Surrogate-model predictions

Within ML-r2SCAN+rVV10, cubic ScAl3(110)/tetragonal TaP(101) is found to have a separation work of 2.6 J/m².